Machine-learning estimates, not calculations

antimony(0001) on yttrium monosilicide (111) was studied in ML-estimated r2SCAN+rVV10 (remark: this method has passed no lab check, and failed one on pairs that react), where its ideal work of separation (W$_{sep}$) equals 0.9 J/m2.
AgMg(110) on cadmium fluoride (111) was studied in ML-estimated r2SCAN+rVV10 (remark: this method failed a lab check: a work of adhesion's change between two substrates), where its ideal work of separation (W$_{sep}$) equals 1.5 J/m2.
Within ML-estimated r2SCAN+rVV10, molybdenum phosphide (0001) [P$\bar{6}$m2] with a Pt$_{3}$Si(10$\bar{1}$) [C2/m] overlayer is found to have a separation work of 4.4 J/m2.
palladium diarsenide (100) [Pa$\bar{3}$] with a cobalt monosilicide (110) [P2$_{1}$3] overlayer was studied in ML-estimated r2SCAN+rVV10, where its separation work equals 2 J/m2.
MgO$_{2}$H$_{2}$(0001) [P$\bar{3}$m1] with a PmPo(100) [Fm$\bar{3}$m] overlayer was studied in ML-estimated r2SCAN+rVV10 (remark: this method failed a lab check: work of separation), where its separation work equals 0.4 J/m2.
Within ML-estimated r2SCAN+rVV10, cesium hexachlorostannate (100) [Fm$\bar{3}$m] with a hafnium oxide (001) [P4$_{2}$/nmc] overlayer is found to have a separation work of 0.3 J/m2.
Within ML-estimated r2SCAN+rVV10, Cu$_{3}$Au(111) on hafnium silicate (101) (remark: this method failed a lab check: a work of adhesion's change between two substrates) is found to have an ideal work of separation (W$_{sep}$) of 1.1 J/m2.
FeCo(110) [Pm$\bar{3}$m] with a platinum monogermanide (001) [Pnma] overlayer was studied in ML-estimated r2SCAN+rVV10, where its separation work equals 2.9 J/m2.
PrHg(111) [Pm$\bar{3}$m] with a tungsten disilicide (101) [I4/mmm] overlayer was studied in ML-estimated r2SCAN+rVV10, where its separation work equals 2.5 J/m2.
SrZnF$_{4}$(101) [I4$_{1}$/a] with a MgO$_{2}$H$_{2}$(0001) [P$\bar{3}$m1] overlayer was studied in ML-estimated r2SCAN+rVV10, where its separation work equals 0.6 J/m2.
nickel(II) sulfide (11$\bar{2}$0) [R3m] with a Ba$_{3}$SnO(110) [Pm$\bar{3}$m] overlayer was studied in ML-estimated r2SCAN+rVV10, where its separation work equals 1.7 J/m2.
barium ditelluride (112) [I4/mcm] with an arsenic(0001) [R$\bar{3}$m] overlayer was studied in ML-estimated r2SCAN+rVV10 (remark: this method failed a lab check: work of separation), where its separation work equals 0.4 J/m2.